These calculated values have been blurred a little, so none is exact.

For the GaSe monolayer/RuO2 (110) interface, we find the approximate r2SCAN+rVV10 unrelaxed work of separation W_sep to be 0.23 J/m2.
Within the approximate r2SCAN approximation, the unrelaxed work of separation for the crystalline Ta3Hf/ZrO2 interface, with 4.5 O/nm² at the interface (remark: a learned potential made the glass) takes the value about 3.62 J/m2.
The short answer is that the approximate r2SCAN unrelaxed work of separation for the crystalline TiW/ZrO2 interface, with 4.5 O/nm² at the interface (remark: a learned potential made the glass) is about 3.8 J/m2.
System: the crystalline Zr3NbC4/Al2O3 interface, with 4.5 O/nm² at the interface (remark: a learned potential made the glass); functional: approximate r2SCAN; unrelaxed work of separation: about 3.0 J/m2.
According to approximate r2SCAN, the unrelaxed work of separation for the Au3Pt/Al2O3 interface (remark: a learned potential made the glass) equals 0.91 J/m2.
Note on monolayer WSSe (Se side down) on Co(10-10): unrelaxed work of separation W_sep with approximate r2SCAN+rVV10 is 0.2 J/m2.
